Surrogate-model predictions

orthorhombic YGe3(010) deposited on hexagonal SrPd5(0001) was studied in ML-estimated r2SCAN+rVV10, where its ideal work of separation equals 3.8 J m-2.